Estimates, from a fitted model

ZrAs2S6 is described by an ML-estimated band gap of 1.27 eV.
Ti1.94Ni2Sn1.06 -> ML-estimated Young's modulus E: 196 GPa
Importantly, the ML-estimated heat of formation of LiRb2ClO is -1.81 eV/atom.
One useful number: Ba3Be2Ga6Te14 has an ML-estimated bandgap of 1.44 eV.